A fitted model's guesses for real and hypothetical materials.

ML-r²SCAN+rVV10 run on MgGa (space group Cmcm), (101) surface finished: E_vac − EF = 3.94 eV